These calculated values have been blurred a little, so none is exact.

The approximate r²SCAN number for the binding energy (positive if they attract) (Ca_Al(-1) + v_Al(-2) → Ca_Al–v_Al(-3)) of Ca on Al's site next to a vacancy of Al in wurtzite AlN (P63mc) (remark: Ca_Al–v_Al can rearrange into a lower defect; v_Al can rearrange into a lower defect) is -0.39 eV.
Based on approximate HSE, the binding energy (positive if they attract) (Fermi level at mid-gap) for N on S's site next to W on Mo's site in 2H-MoS2 (P63/mmc) is estimated at 0.0 eV.
The binding energy (positive if they attract) (Cd_Ga(-1) + O_N(+1) → Cd_Ga–O_N(0)) that approximate HSE assigns to an O–Cd defect pair (O<sub>N</sub>–Cd<sub>Ga</sub>) in gallium nitride is 1.09 eV.
For Bi on Ge's site next to P on Ge's site in diamond-cubic Ge (Fd-3m), the binding energy (positive if they attract) (Fermi level at mid-gap) at the approximate HSE level of theory is about -0.45 eV.
